formula  symmetry  case  functional  isotope-pure lattice thermal conductivity (LTC) [W/mK]
ZnSnMoSO9  P-1, No. 2  at 300 K  ML-r2SCAN  1.49